{"compound": "Ta(110) deposited on CdSnAs2(110)", "method": "ML-r2SCAN+rVV10 with HSE06 band edges", "remark": "this method failed a lab check", "Schottky barrier to the conduction band [eV]": -0.42}
{"compound": "Ag3Sn(001) deposited on CsHgF3(100)", "method": "ML-r2SCAN+rVV10 with HSE06 band edges", "remark": "this method failed a lab check", "Schottky barrier to the conduction band [eV]": 0.18}
{"compound": "ScSi(010) deposited on Sc2O3(110), fit 2", "method": "ML-r2SCAN+rVV10 with HSE06 band edges", "remark": "this method failed a lab check", "Schottky barrier to the conduction band [eV]": 1.16}
{"compound": "TiSe(10-10) deposited on MgF2(110)", "method": "ML-r2SCAN+rVV10 with HSE06 band edges", "remark": "this method failed a lab check", "Schottky barrier to the conduction band [eV]": 2.13}
{"compound": "NbAs2(20-1) deposited on SrAgP(0001)", "method": "ML-r2SCAN+rVV10 with HSE06 band edges", "remark": "this method failed a lab check", "Schottky barrier to the conduction band [eV]": 1.01}
{"compound": "Ni2In3(01-11) deposited on MgTe(11-20)", "method": "ML-r2SCAN+rVV10 with HSE06 band edges", "remark": "this method failed a lab check", "Schottky barrier to the conduction band [eV]": 1.55}
{"compound": "Cu(111) deposited on Ba2TiSi2O8(100)", "method": "ML-r2SCAN+rVV10 with HSE06 band edges", "remark": "this method failed a lab check", "Schottky barrier to the conduction band [eV]": 1.41}
{"compound": "Au(111) deposited on FeSi(100)", "method": "ML-r2SCAN+rVV10 with HSE06 band edges", "remark": "this method failed a lab check", "Schottky barrier to the conduction band [eV]": 0.77}
{"compound": "LaSe(100) deposited on SnSe(010) [Cmcm]", "method": "ML-r2SCAN+rVV10 with HSE06 band edges", "remark": "this method failed a lab check", "Schottky barrier to the conduction band [eV]": -0.35}
{"compound": "PtSe2(0001) deposited on MoO3(100)", "method": "ML-r2SCAN+rVV10 with HSE06 band edges", "remark": "this method failed a lab check", "Schottky barrier to the conduction band [eV]": 0.28}
{"compound": "NiAl(111) deposited on AlAs(110), fit 3", "method": "ML-r2SCAN+rVV10 with HSE06 band edges", "remark": "this method failed a lab check", "Schottky barrier to the conduction band [eV]": 0.86}
{"compound": "PdCoO2(0001) deposited on BaS3(100)", "method": "ML-r2SCAN+rVV10 with HSE06 band edges", "remark": "this method failed a lab check", "Schottky barrier to the conduction band [eV]": 1.45}
{"compound": "MoP(10-11) deposited on BaCu2Se2(100)", "method": "ML-r2SCAN+rVV10 with HSE06 band edges", "remark": "this method failed a lab check", "Schottky barrier to the conduction band [eV]": 0.91}
{"compound": "Pm-3m LiTl(111) on Cc Cu2SiS3(010)", "method": "ML-r2SCAN+rVV10 with HSE06 band edges", "remark": "this method failed a lab check", "Schottky barrier to the conduction band [eV]": 1.36}
{"compound": "Fm-3m Cu(111) on R-3m SrCN2(01-12)", "method": "ML-r2SCAN+rVV10 with HSE06 band edges", "remark": "this method failed a lab check", "Schottky barrier to the conduction band [eV]": 2.08}
{"compound": "PdTe(10-10) deposited on BiOBr(001)", "method": "ML-r2SCAN+rVV10 with HSE06 band edges", "remark": "this method failed a lab check", "Schottky barrier to the conduction band [eV]": 0.09}
{"compound": "Ni3Sn4(100) deposited on SrTiN2(001)", "method": "ML-r2SCAN+rVV10 with HSE06 band edges", "remark": "this method failed a lab check", "Schottky barrier to the conduction band [eV]": 0.47}
{"compound": "LaRh2(110) deposited on NaMgF3(010)", "method": "ML-r2SCAN+rVV10 with HSE06 band edges", "remark": "this method failed a lab check", "Schottky barrier to the conduction band [eV]": 2.53}
{"compound": "TiN(100) deposited on CuGaSe2(110)", "method": "ML-r2SCAN+rVV10 with HSE06 band edges", "remark": "this method failed a lab check", "Schottky barrier to the conduction band [eV]": 0.55}
{"compound": "PdCu3(110) deposited on BaO2(001)", "method": "ML-r2SCAN+rVV10 with HSE06 band edges", "remark": "this method failed a lab check", "Schottky barrier to the conduction band [eV]": 2.38}
{"compound": "Sr3SnO(100) deposited on CaCN2(01-12)", "method": "ML-r2SCAN+rVV10 with HSE06 band edges", "remark": "this method failed a lab check", "Schottky barrier to the conduction band [eV]": 1.58}
{"compound": "Mo2C(010) deposited on Lu2SiO5(11-1)", "method": "ML-r2SCAN+rVV10 with HSE06 band edges", "remark": "this method failed a lab check", "Schottky barrier to the conduction band [eV]": 2.03}
{"compound": "AuSn(10-11) deposited on MgCO3(10-14)", "method": "ML-r2SCAN+rVV10 with HSE06 band edges", "remark": "this method failed a lab check", "Schottky barrier to the conduction band [eV]": 2.81}
{"compound": "ThP(100) deposited on BaSnO3(100)", "method": "ML-r2SCAN+rVV10 with HSE06 band edges", "remark": "this method failed a lab check", "Schottky barrier to the conduction band [eV]": -0.78}
{"compound": "P-3m1 Ni2In3(0001) on P63/mmc BaAgSb(10-10)", "method": "ML-r2SCAN+rVV10 with HSE06 band edges", "remark": "this method failed a lab check", "Schottky barrier to the conduction band [eV]": 0.53}
{"compound": "CoSi(110) deposited on CrSBr(001)", "method": "ML-r2SCAN+rVV10 with HSE06 band edges", "remark": "this method failed a lab check", "Schottky barrier to the conduction band [eV]": 0.33}
{"compound": "V3Ge(110) deposited on InSiTe3(0001)", "method": "ML-r2SCAN+rVV10 with HSE06 band edges", "remark": "this method failed a lab check", "Schottky barrier to the conduction band [eV]": 0.16}
{"compound": "P63/mmc Zr3Al3C5(0001) on P-3m1 SrZn2P2(0001)", "method": "ML-r2SCAN+rVV10 with HSE06 band edges", "remark": "this method failed a lab check", "Schottky barrier to the conduction band [eV]": 0.58}
{"compound": "Pt(111) deposited on CuInTe2(001)", "method": "ML-r2SCAN+rVV10 with HSE06 band edges", "remark": "this method failed a lab check", "Schottky barrier to the conduction band [eV]": 0.63}
{"compound": "TaP(101) deposited on rhombohedral Al2O3(0001)", "method": "ML-r2SCAN+rVV10 with HSE06 band edges", "remark": "this method failed a lab check", "Schottky barrier to the conduction band [eV]": 4.71}
{"compound": "Ag(100) deposited on 6H SiC(0001)B", "method": "ML-r2SCAN+rVV10 with HSE06 band edges", "remark": "this method failed a lab check", "Schottky barrier to the conduction band [eV]": 1.44}
{"compound": "Ba3SnO(100) deposited on CaCO3(10-14)", "method": "ML-r2SCAN+rVV10 with HSE06 band edges", "remark": "this method failed a lab check", "Schottky barrier to the conduction band [eV]": 1.95}